Machine-learning estimates, not calculations

Within ML-HSE06, the Na_Hf-O_i complex in monoclinic HfO2 (remark: shallow levels aren't counted) is found to have a ε(+1/0) above the valence band maximum of 1.03 eV.

Within ML-HSE06, the N_O-Cl_i pair in monoclinic ZrO2 (remark: shallow levels aren't counted) is found to have a +6/+5 ionization level above the VBM of 0.81 eV.

F on O's site next to W on Sn's site in rutile SnO2 (P42/mnm) was studied in ML-predicted HSE06 (remark: shallow levels aren't counted), where its thermodynamic charge transition level (+3/+2) from the valence band equals 1.83 eV.

Au substituting for Si paired with the Cl interstitial at nearest-neighbour distance in Si-I was studied in estimated HSE06 (remark: shallow levels aren't counted), where its thermodynamic charge transition level (+1/0) from the valence band equals 0.28 eV.

The Ca_La-Y_La pair in hexagonal La2O3 was studied in ML-estimated HSE06 (remark: shallow levels aren't counted), where its transition level for +1/0 relative to the VBM equals 0.63 eV.

The nearest-neighbour configuration of As on the W sublattice and Nb substituting for W in bulk 2H-WS2 was studied in estimated HSE06 (remark: shallow levels aren't counted), where its thermodynamic -1/-2 level above the valence band equals 0.7 eV.

The B_Be-Cu_i complex in bromellite (BeO) was studied in ML-HSE06 (remark: shallow levels aren't counted), where its transition level above valence band (-2/-3) equals 8.49 eV.

A complex of P at the Si position and an interstitial vanadium atom in 4H-SiC (P6_3mc, No. 186) was studied in ML-HSE (remark: shallow levels aren't counted), where its (2+/+) level relative to the valence band maximum equals 1.66 eV.

Ge on Al's site next to interstitial Al in theta-Al2O3 (C2/m) was studied in ML-HSE06 (remark: shallow levels aren't counted), where its E(0/-1) − E_VBM equals 6.44 eV.

Within ML-estimated HSE06, a nearest-neighbor pair of a Cd interstitial and a Sb_Cd substitution in zinc-blende CdTe (remark: shallow levels aren't counted) is found to have a +3/+1 level relative to the VBM of 0.99 eV.

Zn occupying one Ge site in the first coordination shell of a vacant O site in rutile GeO2 was studied in ML-HSE06 (remark: shallow levels aren't counted), where its transition level above valence band (+1/0) equals 0.59 eV.

Within surrogate HSE06, a nearest-neighbor pair of a C interstitial and a Si_Sc substitution in cubic Sc2O3 (Ia-3) (remark: shallow levels aren't counted) is found to have a +3/+1 level relative to the VBM of 2.92 eV.